Machine-learning estimates, not calculations

When Fe(110) on Ti2N(101) (anti-rutile structure) is calculated with estimated r²SCAN+rVV10 (remark: this method has passed no lab check, and failed one on pairs that react), the interface separation energy is 3.42 J m-2.

When the cubic chromium (111)/monoclinic Hf$_{2}$Te (001) interface is calculated with estimated r²SCAN+rVV10, the work of separation per unit area is 1.79 J m-2.

We ran estimated r²SCAN+rVV10 on P63/mmc Dy(10-10) on P213 PtAl(100) and found that its work of separation per unit area is 3.09 J m-2.

When P6/mmm ThNi2(10-10) on P63/mmc Hf3Al3C5(0001) is calculated with estimated r²SCAN+rVV10, the work of separation per unit area is 3.83 J m-2.